Values estimated by a neural network for known or invented materials

a (1 0 0)-oriented MgAg2IrF8 surface [P2/m] was studied in ML-r²SCAN, where its surface energy σ equals 0.31 J/m2.
The (210) surface of W7Mo24Mg [Fm-3m] was studied in ML-r²SCAN, where its surface energy σ equals 3.36 J/m2.